## a-(HfO₂)₀.₃₅₃(La₂O₃)₀.₁₇₆(SiO₂)₀.₃₄(Ta₂O₅)₀.₁₃₁
ML-r²SCAN+rVV10 results
remark: a learned potential made the glass
elastic modulus (E): 91 GPa

## a-Ge₁₃Sb₂₈Se₇S₅₂ (at.%)
ML-r²SCAN+rVV10 results
remark: a learned potential made the glass
elastic modulus (E): 18.5 GPa

## a-(SiO₂)₀.₆₈₄(B₂O₃)₀.₂₅(Ga₂O₃)₀.₀₆₆
ML-r²SCAN+rVV10 results
remark: a learned potential made the glass
elastic modulus (E): 46.4 GPa

## a-(Al₂O₃)₀.₆₃₉(TeO₂)₀.₃₆₁
ML-r²SCAN+rVV10 results
remark: a learned potential made the glass
elastic modulus (E): 119 GPa

## a-Hf₆Si₈₁O₇H₆ (at.%, 2.371 g/cm3)
ML-r²SCAN+rVV10 results
remark: a learned potential made the glass
elastic modulus (E): 112 GPa

## a-(In₂O₃)₀.₄₁₄(SnO₂)₀.₄₃₈(La₂O₃)₀.₁₄₈
ML-r²SCAN+rVV10 results
remark: a learned potential made the glass
elastic modulus (E): 104 GPa

## Ba₆₆Ti₁₇Zr₁₁Hf₆ metallic glass (at.%)
ML-DFT-r2SCAN results
remark: a learned potential made the glass; the modulus is about 15% above a fully relaxed glass's
elastic modulus (E): 17.6 GPa

## amorphous La52Al30Hf18 oxynitride with 47% N
ML-r²SCAN+rVV10 results
remark: a learned potential made the glass
elastic modulus (E): 97 GPa

## amorphous Zn50In40Ga10 oxide
ML-r²SCAN+rVV10 results
remark: a learned potential made the glass
elastic modulus (E): 101 GPa

## Ta₇₇Fe₁₄W₉ metallic glass (at.%)
ML-DFT-r2SCAN results
remark: a learned potential made the glass; the modulus is about 15% above a fully relaxed glass's
elastic modulus (E): 146 GPa

## a-Ge₀.₈₄Lu₀.₁₁Sr₀.₀₅O₀.₇₅₈N₀.₇₅₈
ML-r²SCAN+rVV10 results
remark: a learned potential made the glass
elastic modulus (E): 103 GPa

## a-Zr₅₀N₃₀Al₂₀
ML-DFT-r2SCAN results
remark: a learned potential made the glass; the modulus is about 15% above a fully relaxed glass's
elastic modulus (E): 154 GPa

## a-(SrO)₀.₅₀₈(HfO₂)₀.₄₅₆(La₂O₃)₀.₀₃₆
ML-r²SCAN+rVV10 results
remark: a learned potential made the glass
elastic modulus (E): 81 GPa

## a-(Y₂O₃)₀.₄₀₈(HfO₂)₀.₅₉₂
ML-r²SCAN+rVV10 results
remark: a learned potential made the glass
elastic modulus (E): 127 GPa

## amorphous As17S83
ML-r²SCAN+rVV10 results
remark: a learned potential made the glass
elastic modulus (E): 10.9 GPa

## amorphous Ta83Pb12Al5 oxide
ML-r²SCAN+rVV10 results
remark: a learned potential made the glass
elastic modulus (E): 79 GPa

## a-Si₀.₆₄B₀.₃₆O₁.₁₀₈N₀.₄₇₅
ML-r²SCAN+rVV10 results
remark: a learned potential made the glass
elastic modulus (E): 86 GPa

## a-Ge₂₃As₂₁Te₂₈S₂₈ (at.%)
ML-r²SCAN+rVV10 results
remark: a learned potential made the glass
elastic modulus (E): 21.0 GPa

## a-Si₄₂Te₄₈Se₁₀ (at.%)
ML-r²SCAN+rVV10 results
remark: a learned potential made the glass
elastic modulus (E): 22.0 GPa

## amorphous Si10Ge8Se82
ML-r²SCAN+rVV10 results
remark: a learned potential made the glass
elastic modulus (E): 11.9 GPa

## a-(Al₂O₃)₀.₃₄₈(SiO₂)₀.₄₇₈(P₂O₅)₀.₁₀₁(SrO)₀.₀₇₂
ML-r²SCAN+rVV10 results
remark: a learned potential made the glass
elastic modulus (E): 81 GPa

## a-(ZnO)₀.₆₀₁(Ga₂O₃)₀.₁₅₆(SiO₂)₀.₂₄₃
ML-r²SCAN+rVV10 results
remark: a learned potential made the glass
elastic modulus (E): 87 GPa

## a-Al₆As₉₄ (at.%)
ML-r²SCAN+rVV10 results
remark: a learned potential made the glass
elastic modulus (E): 31.3 GPa

## Co₄₁Fe₃₃Ta₁₈Cu₈ metallic glass (at.%)
ML-DFT-r2SCAN results
remark: a learned potential made the glass; the modulus is about 15% above a fully relaxed glass's
elastic modulus (E): 156 GPa